Estimates for ideal, clean interfaces

{"formula": "Im-3m Li(110) on P63/mmc RhTe(10-10)", "xc": "ML-estimated r2SCAN+rVV10", "work of separation [J/m²]": 1.97}
{"formula": "bcc Cr(100) grown on cubic ZrRu(111)", "xc": "ML-estimated r2SCAN+rVV10", "work of separation [J/m²]": 3.73}
{"formula": "tetragonal Nb3B2(110) grown on tetragonal Bi2O2Te(103)", "xc": "ML-estimated r2SCAN+rVV10", "remark": "this method failed a lab check: work of separation", "work of separation [J/m²]": 3.12}
{"formula": "P42/mnm GeO2(100) on R3m InSe(0001)", "xc": "ML-estimated r2SCAN+rVV10", "work of separation [J/m²]": 0.21}
{"formula": "orthorhombic RuSb2(101) grown on tetragonal CaO2(001)", "xc": "ML-estimated r2SCAN+rVV10", "work of separation [J/m²]": 1.55}
{"formula": "orthorhombic Hf3AlN(001) grown on hexagonal MoSe2(0001)", "xc": "ML-estimated r2SCAN+rVV10", "remark": "this method failed a lab check: work of separation", "work of separation [J/m²]": 1.32}
{"formula": "α-Ta(111) grown on cubic PbTe(111)", "xc": "ML-estimated r2SCAN+rVV10", "remark": "this method failed a lab check: work of separation", "work of separation [J/m²]": 2.46}
{"formula": "Fd-3m LaRu2(110) on Pm-3m AuZn(110)", "xc": "ML-estimated r2SCAN+rVV10", "work of separation [J/m²]": 3.05}
{"formula": "Cmcm VB(010) on Pnma CuSbS2(001)", "xc": "ML-estimated r2SCAN+rVV10", "remark": "this method failed a lab check: work of separation", "work of separation [J/m²]": 2.91}
{"formula": "cubic YMg(110) grown on L10 NbIr(100)", "xc": "ML-estimated r2SCAN+rVV10", "work of separation [J/m²]": 3.98}
{"formula": "monoclinic Pd5B2(100) grown on hexagonal Ti(10-11)", "xc": "ML-estimated r2SCAN+rVV10", "work of separation [J/m²]": 4.52}
{"formula": "MAX-phase Ti2AlN(0001) grown on rhombohedral MgCN2(01-12)", "xc": "ML-estimated r2SCAN+rVV10", "remark": "this method failed a lab check: work of separation", "work of separation [J/m²]": 1.44}
{"formula": "A15 Nb3Au(110) grown on hexagonal VP(10-10)", "xc": "ML-estimated r2SCAN+rVV10", "work of separation [J/m²]": 3.75}
{"formula": "Fm-3m Ag(111) on P63/mcm Hf5Si3(0001)", "xc": "ML-estimated r2SCAN+rVV10", "work of separation [J/m²]": 2.78}
{"formula": "rhombohedral Bi3Se4(0001) grown on monoclinic NbSb2(10-1)", "xc": "ML-estimated r2SCAN+rVV10", "work of separation [J/m²]": 0.3}
{"formula": "cubic CoSi(110) grown on cubic LiZn(100)", "xc": "ML-estimated r2SCAN+rVV10", "work of separation [J/m²]": 2.35}
{"formula": "bcc Nb(100) grown on cubic Pd13Te3(100)", "xc": "ML-estimated r2SCAN+rVV10", "work of separation [J/m²]": 5.1}
{"formula": "Re(0001)–MgB2(10−11) interface", "xc": "ML-estimated r2SCAN+rVV10", "remark": "this method has passed no lab check, and failed one on pairs that react", "work of separation [J/m²]": 4.13}
{"formula": "I-42d SiO2(101) on P-3m1 MgBr2(0001)", "xc": "ML-estimated r2SCAN+rVV10", "work of separation [J/m²]": 0.6}
{"formula": "hexagonal Ti(0001) grown on δ-Ni2Si(001)", "xc": "ML-estimated r2SCAN+rVV10", "work of separation [J/m²]": 4.96}
{"formula": "cubic CaS(100) grown on tetragonal MgF2(100)", "xc": "ML-estimated r2SCAN+rVV10", "work of separation [J/m²]": 0.41}
{"formula": "rhombohedral Al2O3(01-12) grown on monoclinic HfS3(001)", "xc": "ML-estimated r2SCAN+rVV10", "work of separation [J/m²]": 0.4}
{"formula": "Fm-3m Co(100) on I4/m Nb5Se4(110)", "xc": "ML-estimated r2SCAN+rVV10", "work of separation [J/m²]": 2.19}
{"formula": "cubic HfW2(100) grown on B20 PdGa(100)", "xc": "ML-estimated r2SCAN+rVV10", "work of separation [J/m²]": 3.73}
{"formula": "cubic Pd13Te3(100) grown on cubic ScPt3(100)", "xc": "ML-estimated r2SCAN+rVV10", "work of separation [J/m²]": 3.5}
{"formula": "V(110) on Pt-ended PtCoO2(0001) (delafossite structure)", "xc": "ML-estimated r2SCAN+rVV10", "remark": "this method has passed no lab check, and failed one on pairs that react", "work of separation [J/m²]": 7.72}
{"formula": "I4/mmm In(001) on Fm-3m Ni(100)", "xc": "ML-estimated r2SCAN+rVV10", "work of separation [J/m²]": 2.8}
{"formula": "Fe(110)–N-terminated Ta2N(0001) interface", "xc": "ML-estimated r2SCAN+rVV10", "remark": "this method has passed no lab check, and failed one on pairs that react", "work of separation [J/m²]": 3.34}
{"formula": "hexagonal Co(10-11) grown on tetragonal InGaAs2(100) [zincblende (110)]", "xc": "ML-estimated r2SCAN+rVV10", "remark": "this method failed a lab check: work of separation", "work of separation [J/m²]": 2.17}
{"formula": "Au(111)–Sr-terminated SrMoO3(001) interface", "xc": "ML-estimated r2SCAN+rVV10", "remark": "this method has passed no lab check, and failed one on pairs that react", "work of separation [J/m²]": 1.45}
{"formula": "cubic Laves phase HfMo2(100) grown on tetragonal ZrS(001)", "xc": "ML-estimated r2SCAN+rVV10", "work of separation [J/m²]": 2.72}
{"formula": "Ni(111)–Pd2Si(11−21) interface", "xc": "ML-estimated r2SCAN+rVV10", "remark": "this method has passed no lab check, and failed one on pairs that react", "work of separation [J/m²]": 3.61}